Surrogate-model predictions

formula & theory & remark & work of separation [J/m2] \\
\hline
tetragonal Ta$_2$Se(001) with an orthorhombic AuSn$_4$(010) overlayer & surrogate r2SCAN+rVV10 & - & 0.48 \\
rhombohedral LaCuO$_2$(01$\bar{1}$2) with a trigonal AgScSe$_2$(10$\bar{1}$2) overlayer & surrogate r2SCAN+rVV10 & - & 0.95 \\
trigonal HfS$_2$(0001) with a rhombohedral MgPSe$_3$(0001) overlayer & surrogate r2SCAN+rVV10 & - & 0.28 \\
rhombohedral CaCN$_2$(11$\bar{2}$0) with a tetragonal SnO$_2$(100) overlayer & surrogate r2SCAN+rVV10 & - & 0.84 \\
tetragonal CaO$_2$(001) with a cubic LuRh$_2$(100) overlayer & surrogate r2SCAN+rVV10 & this method failed a lab check: work of separation & 3.85 \\
cubic ZnS(100) with a kesterite Cu$_2$ZnSnS$_4$(001) overlayer & surrogate r2SCAN+rVV10 & - & 1.43 \\